Formula & Space group & Case & Theory & Remark & Result \\
\hline
cubic beryllium telluride & #216 & P$_{\mathrm{Te}}$ defect & ML-r2SCAN+rVV10 with HSE06 band edges & further charges may be stable & transition level above valence band (0/-1) 0.22 eV \\
cubic ScVBa$_{2}$O$_{6}$ (311) surface & #225 & - & ML-r²SCAN & - & ionization potential 5.10 eV \\
orthorhombic ordered LaFe$_{2}$Ge$_{1.5}$Si$_{0.5}$ & #38 & - & ML-r²SCAN & - & estimated band gap 0.00 eV \\
Fm-3m Au(100) on Fm-3m Li2Te(110), fit 3 & - & - & ML-r2SCAN+rVV10 & this method failed a lab check & work of separation 0.92 J/m² \\
tetragonal Pd$_{2}$CoW$_{3}$ & #123 & - & ML-r²SCAN & - & shear modulus 112 GPa \\
orthorhombic InCu$_{2}$Pt$_{3}$ & #65 & - & ML-r²SCAN & - & plasma frequency 6.18 eV \\
cubic ordered Mg$_{0.25}$Zn$_{0.75}$O & #215 & Zn$_{\mathrm{O}}$ defect & ML-r2SCAN with HSE06 band edges & further charges may be stable & transition level above valence band (0/-1) 3.39 eV \\
non-crystalline zinc lanthanum oxide (La/(Zn+La) = 0.26) & - & - & ML-r2SCAN+rVV10 & a learned potential made the glass & formation energy -2.17 eV/atom \\
HfTiO4 & P-1 & Ce on Hf's site, in the growth that favours it most & ML-r2SCAN with HSE06 band edges & further charges may be stable & formation energy with Fermi level in mid gap 0.90 eV \\
CuPd(110)/Ta$_{2}$C(01$\bar{1}$2) (anti-CdI2 structure) & - & - & ML-r2SCAN+rVV10 & this method failed a lab check & work of separation 3.88 J/m² \\
Mn3B & Cmcm & (310) surface & ML-r²SCAN & - & work function 4.40 eV \\
V5Ni2Rh5 & C2/m & - & ML-r²SCAN & - & plasma frequency 2.66 eV \\
Os(0001)/LaOBr(001) (matlockite structure) & - & - & ML-r2SCAN+rVV10 & this method failed a lab check & work of separation 0.48 J/m² \\
trigonal Pd$_{3}$As$_{2}$Se$_{8}$ & #164 & - & ML-r2SCAN+rVV10 & - & hole mass 1.29 m_e \\
triclinic Y$_{2}$Se$_{2}$S$_{3}$O$_{3}$F$_{2}$ & #2 & - & ML-r²SCAN & without LO-TO splitting & highest zone-center phonon frequency 817 cm⁻¹ \\
monoclinic RhCoFeSbAs$_{4}$ (120) surface & #7 & - & ML-r2SCAN+rVV10 & - & work function 4.86 eV \\
monoclinic Mg$_{2}$K$_{2}$O$_{3}$ (10$\bar{1}$) surface & #14 & - & ML-r²SCAN & - & surface energy 0.70 J/m² \\
tetragonal CdAg$_{2}$Sc$_{3}$ & #123 & - & ML-r²SCAN & - & plasma frequency 4.48 eV \\
Mn2(HAgO3)Br2 & Pnma & - & ML-r2SCAN+U & - & shear modulus 17.7 GPa \\
non-crystalline Sb–Te–S (29 at.% Sb, 31 at.% Te and 40 at.% S) & - & - & ML-r2SCAN+D3 & a learned potential made the glass & formation energy -0.08 eV/atom \\
rhombohedral Ni$_{3}$S$_{2}$(10$\bar{1}$1)/rhombohedral Cs$_{2}$O(0001) & - & - & ML-r2SCAN+rVV10 with HSE06 band edges & this method failed a lab check & electron barrier 1.75 eV \\
monoclinic V$_{2}$CdCs$_{2}$O$_{6}$Cl$_{2}$ & #8 & - & ML-r²SCAN & - & static dielectric constant 8.9 \\
β-Al$_{0.75}$In$_{0.5}$Ga$_{0.75}$O$_{3}$/β-Ga$_{0.5}$Al$_{1.5}$O$_{3}$ heterojunction on a (010) β-Al$_{0.5}$Ga$_{1.5}$O$_{3}$ substrate & - & - & an ML model of a dielectric-dependent hybrid with spin–orbit coupling & this method failed a lab check & hole barrier from the first layer into the second 0.23 eV \\
Nb5Ge3 & P63/mcm & - & ML-r²SCAN & - & mean linear thermal expansion at 300 K 7.5 ppm/K \\
film of hexagonal MoS$_{2}$(0001) on cubic Y$_{2}$Ti$_{2}$O$_{7}$(110) & - & - & ML-r2SCAN+rVV10 with HSE06 band edges & - & valence offset (film less substrate) 1.33 eV \\
β-Al$_{0.75}$In$_{0.5}$Ga$_{0.75}$O$_{3}$/β-AlGa$_{0.75}$In$_{0.25}$O$_{3}$ heterojunction on a (001) β-Ga$_{2}$O$_{3}$ substrate & - & - & an ML model of a dielectric-dependent hybrid with spin–orbit coupling & this method failed a lab check & hole barrier from the first layer into the second 0.25 eV \\
La2SeS2 & P-3m1 & - & ML-r2SCAN and r2SCAN+rVV10 & - & static dielectric constant 16.1 \\
cubic Ba$_{6}$Si$_{2}$O$_{9}$S & #225 & - & ML-r²SCAN & - & estimated band gap 3.65 eV \\
triclinic Sc$_{3}$LuGd$_{4}$O$_{12}$ & #2 & - & ML-r²SCAN & - & mean electron effective mass 6.3 electron masses \\
a-Hf–P (91 at.% Hf and 9 at.% P) & - & - & ML-r²SCAN & a learned potential made the glass; the modulus is about 15% above a fully relaxed glass's & Young's modulus 103 GPa \\
tetragonal TlLi$_{2}$PS$_{4}$ & #121 & V$_{\mathrm{P}}$ defect & ML-HSE & further charges may be stable & transition level above valence band (+1/0) 1.49 eV \\
ML α-In$_{2}$Se$_{3}$ (tetrahedral In down)/TiS$_{2}$ interface & - & - & ML-r2SCAN+rVV10 with HSE06 band edges & this method failed a lab check & electron barrier 1.35 eV \\